Estimates for ideal, clean interfaces

| formula | theory | remark | work per unit area to separate the interface into two free surfaces [J/m^2] |
|---|---|---|---|
| ThNi2(0001) (P6/mmm) on top of NaScO2(0001) (R-3m) | surrogate r²SCAN+rVV10 | this method failed a lab check: work of separation | 0.7 |